Neural-network predictions for materials that may not exist

## Ca2Au3IrSn4 in P-4m2
ML-r2SCAN results
R(633 nm): 58.8 %

## Y2Re2Si2B in C2/m
ML-r2SCAN results
R(450 nm): 44.7 %